ML-r2SCAN+rVV10 with HSE06 band edges predicts that a cubic BaMoO₃ (100)/scheelite-type ZrGeO₄ (001) stack (remark: this method failed a lab check) has a ΦBn of 1.24 eV.

ML-r2SCAN gives crystalline Zr3AlC4 on amorphous Al2O3 with 7 O/nm² between them (remark: a learned potential made the glass; this method failed a lab check) a gate electrode EWF of 4.30 eV.

ML-HSE06 gives RhBeSi (I4mm, tetragonal) a predicted bandgap of 0.00 eV.

ML-RPBE predicts that the (010) surface of HfSnO4 (Pc) has an E_ads(N) from RPBE of 1.99 eV.

ML-r2SCAN with HSE06 band edges gives a TiSb₂/AlAs (110) stack (remark: this method failed a lab check) a ΦBn of 0.85 eV.

ML-r2SCAN+rVV10 predicts that amorphous Hf90Zr6Si4 oxide (remark: a learned potential made the glass) has an E-modulus of 148 GPa.

ML-r2SCAN+rVV10 predicts that Rb₂SeI₄ (I4/mmm, tetragonal) has an incompressibility of 13.0 GPa.

ML-r2SCAN+rVV10 predicts that Zn2CdGa6Cl24 (P-3m1) has an average electron effective mass of 0.58 m_e.

ML-r2SCAN+rVV10 with HSE06 band edges gives the tetragonal InGaP₂ (100) [zincblende (110)]/tetragonal BaMoO₄ (001) interface an Ev(InGaP₂) - Ev(BaMoO₄) of 3.70 eV.

ML-HSE06+SOC predicts that the AlGaAs (93.75% Al)/GaAsSb (25% Sb) interface on a (110) GaAs substrate (remark: this method failed a lab check) has an Ev(Al₀.₉₃₇₅Ga₀.₀₆₂₅As) - Ev(GaAs₀.₇₅Sb₀.₂₅) of -0.96 eV.

ML-r2SCAN predicts that a Mg/β-Ga₂O₃ (100) stack has an interfacial energy γ of -5.30 J m⁻².

ML-r2SCAN predicts that W₂RhZn (I4/mmm, tetragonal) has a predicted bandgap of 0.00 eV.

ML-r2SCAN+rVV10 with HSE06 band edges predicts that Rh (111) bonded to CuAlO₂ (011̄2) (delafossite type) has a ΦBn of 1.99 eV.

ML-r2SCAN+rVV10 gives trigonal SrZn₂P₂ (0001)/hexagonal Mg (0001) (remark: this method failed a lab check) an ideal work of separation of 1.03 J m⁻².

ML-r2SCAN gives amorphous Ni38Mg39Sn13Zn10 oxide (remark: a learned potential made the glass) a static k value of 12.1.

ML-r2SCAN with HSE06 band edges predicts that the V_Ba defect in Ba₃InBi₃ (Cmce, orthorhombic) (in the growth that favours it most) (remark: further charges may be stable) has a defect formation energy with EF halfway between the VBM and CBM of 1.56 eV.

ML-r2SCAN predicts that Mn4Al4V4Ru5 (Immm) has a ħω_p (r²SCAN) of 2.46 eV.

ML-r2SCAN gives the LaPd₄Si₂(100) surface (P4₂/mnm, tetragonal) an E_vac − EF of 2.80 eV.

ML-r2SCAN predicts that CsHfON (Pca2₁, orthorhombic) has an average electron effective mass of 0.59 m_e.

ML-r2SCAN gives Li2SiF6 (Fm-3m) a static dielectric constant ε0 of 6.7.

ML-r2SCAN+rVV10 with HSE06 band edges predicts that the hexagonal CaAgAs (101̄0)/tetragonal HgCdTe₂ (001) [zincblende (100)] interface has an Ev(CaAgAs) - Ev(HgCdTe₂) of 1.04 eV.

ML-r2SCAN gives Cr at infinite dilution in manganese (P4₁32, cubic) a solution energy relative to the elemental solute of 0.08 eV.

ML-r2SCAN predicts that the V_Ge[0] defect in La₂Zn₅Ge (Cmcm, orthorhombic) (Ge-rich) has an E_form of 2.66 eV.

ML-r2SCAN+rVV10 predicts that β-WP₂ (010)/orthorhombic CaSO₄ (010) (remark: this method failed a lab check) has an ideal work of separation of 0.28 J m⁻².

ML-r2SCAN predicts that a RuAl/GaP (110) stack has an interfacial energy γ of 0.87 J m⁻².

ML-r2SCAN with HSE06 band edges predicts that an ErAu/c-BN (110) stack (remark: this method failed a lab check; 4f levels left out) has a ΦBn of 2.70 eV.

ML-r2SCAN gives Ca and Si on each other's sites in Sc3CaSi3 (Pnma) (charge: 0) a formation energy of a close antisite pair of 3.31 eV.

ML-r2SCAN predicts that the Sc₂SiRh₅B₂(310) surface (P4/mbm, tetragonal) has a surface energy σ of 2.20 J m⁻².

ML-r2SCAN gives amorphous Zr59Ba20La11Al10 oxynitride with 42% N (remark: a learned potential made the glass) a static k value of 21.7.

ML-HSE06 gives NiCo₅Se₁₂ (C2/m, monoclinic) a predicted bandgap of 0.00 eV.

ML-r2SCAN predicts that Cd₄PtIn₃ (P4/mmm, tetragonal) has a predicted bandgap of 0.00 eV.

an ML model of the study of adsorption in HSE06 (starting from r2SCAN's structures) predicts that the LiMn₃₁Si₈C₁₂(001) surface (Pm, monoclinic) has a ΔE_O* (HSE06) of -0.83 eV.